Surrogate-model predictions

Compound	Theory	Remark	Work of separation [J/m²]
tetragonal TiAl(001)/3C-Ag(100)	ML-estimated r2SCAN+rVV10	-	3.61
Pnma Sr2Si(100) on P21/m TiS3(001)	ML-estimated r2SCAN+rVV10	-	1.06
tetragonal CrO2(101)/orthorhombic BaPdS2(110)	ML-estimated r2SCAN+rVV10	this method failed a lab check: work of separation	0.91
Fm-3m TaN(100) on Pmmn CuTe(001)	ML-estimated r2SCAN+rVV10	-	1.2